Please note that all values here are machine-learned estimates of the indicated method's results, not actual calculations or measurements. Some random noise has been added.

What does surrogate r2SCAN give for the relaxed separation work of Fe(110) on Pd-ended PdCoO2(0001) (delafossite structure) with H at 4.4 atoms per nm² trapped beneath the film (remark: not checked against measurements)? 3.8 J/m².
Going by surrogate r2SCAN, the relaxed work of separation for a layer of Pt3Sn(111) on a substrate of Y2Si2O7(110) (thortveitite structure) with O at a coverage of 0.62 ML sandwiched between them (remark: not checked against measurements) should be about 0.9 J/m².
Next is the nearest-neighbour pair of the Sc interstitial and H occupying one O site in fluorite CeO2, where surrogate HSE06 puts the neutral-pair binding energy at about 2.2 eV.
The defect-pair binding energy for the 1NN complex of one Ag atom in place of a host Zn atom with the Mn interstitial in zinc-blende ZnS (remark: all defects neutral), according to surrogate HSE06, is 3.83 eV.
When Pt(001)/PdCoO2(01-12) (delafossite structure) with 0.67 ML of Mg between film and substrate (remark: this method has passed no lab check, and failed one on pairs that react) is treated with surrogate r2SCAN+rVV10, the relaxed adhesion energy (work per area to split the interface, minimized over which surface keeps the impurity) is 2.7 J/m².
In this work, the segregation energy (minimum dopant energy over interface sites minus its energy within the semiconductor) for the As-on-Si substitution at the interface that Si(110) forms with HfGe2 (C49) (remark: an idealized interface) at the surrogate r2SCAN level is about -0.8 eV.
Checked the surrogate r2SCAN best-site segregation energy (interface minus semiconductor interior) for a single Al interstitial at the plane of contact between YRh and Si(001) (remark: an idealized interface) and got about -2.9 eV.
The value we adopt for the surrogate HSE06 pair binding energy of the nearest-neighbour configuration of Cu at an interstitial site and H at an interstitial site in HfSiO4 (remark: all defects neutral) is about 0.48 eV.
Turning to an extra Hf atom between lattice sites at the buried interface of Sc2Pt-covered Si(001) (remark: an idealized interface), the surrogate r2SCAN minimum segregation energy (interface minus semiconductor interior, at the most favourable site) amounts to -2.7 eV.
Within the surrogate r2SCAN+rVV10 approximation, the work of separation after relaxation for B-ended HfB2(0001) (aluminium diboride structure) covered first with F at 6.9 atoms per nm² and then with Sb(0001) (remark: this method has passed no lab check, and failed one on pairs that react) takes the value 0.5 J/m2.
This section concerns the RuAl(110)-on-ζ-Fe2N-type Mo2C(111) interface carrying H at 8.2 atoms per nm² (remark: not checked against measurements), whose work of separation in surrogate r2SCAN is 2.3 J/m2.
For one Al atom in an interstitial position trapped by the dopant-decorated vacancy ZnV in germanium, we find the surrogate HSE06 trapping energy (energy released when the neutral cluster binds one more neutral interstitial) to be 4.8 eV.
With the surrogate HSE06 functional, the defect-pair binding energy for the first-neighbour pair formed by a substitutional Zn atom and the O interstitial in germanium (remark: all defects neutral) works out to 0.8 eV.
